* anatase-type NOTa: ML-DFT (r2SCAN) average phonon frequency ⟨ω⟩ 390 cm⁻¹
* O21P7Pb2Rb3 (P-1): ML-r2SCAN shifted to the HSE06 gap absorption coefficient at 589 nm from direct transitions 0.0 per μm